Calculated results with some random noise added

SiC, Mg atom at an interstitial site carrying total charge +2, 4H
functional: approximate r2SCAN
long-range migration barrier (within the (0 0 1) plane): 2.78 eV

theta-Al2O3 in C2/m, N at an O site beside N at an O site
functional: approximate HSE06
binding energy of the pair in charge state -2: -0.41 eV

orthorhombic Si2N2O, P substituting for Si next to P replacing a Si atom
functional: approximate HSE06
remark: some electrons of P_Si–P_Si(-4) may be the host's own; P_Si–P_Si(-4) may not be converged; some electrons of P_Si(-3) may be the host's own
energy gain upon P_Si(-3) + P_Si(-1) → P_Si–P_Si(-4): -0.12 eV

polar orthorhombic HfO2 in Pca21, substitutional Si on the Hf site with F at a site normally held by O as its nearest neighbour
functional: approximate HSE06
remark: some electrons of F_O–Si_Hf(-2) may be the host's own
transition level above valence band (-1/-2): 5.14 eV

hexagonal La2O3, F in place of one O atom paired with substitutional N on the O sublattice
functional: approximate HSE06
remark: F_O–N_O(+2) has rearranged away from the named sites; the host may rearrange around F_O–N_O(+2); F_O–N_O(+1) is lower with its parts further apart
+2/+1 charge-state transition energy above the VBM: 1.96 eV

beta-Ga2O3 in C2/m, C on O's site next to interstitial Li
functional: approximate HSE06
pair binding energy (C_O(0) + Li_i(+1) → C_O–Li_i(+1)): -0.09 eV

beta-Si3N4 in P63/m, complex of B replacing a Si atom and Si on the N site
functional: approximate HSE06
remark: B_Si–Si_N(0) can rearrange into a lower defect; B_Si–Si_N(-2) can rearrange into a lower defect; B_Si–Si_N can rearrange into a lower defect
transition level above valence band (0/-2): 4.22 eV

monoclinic ZrO2 in P21/c, empty O lattice site in the first coordination shell of Nb at a site normally held by Zr
functional: approximate HSE06
neutral complex dissociation energy: 0.85 eV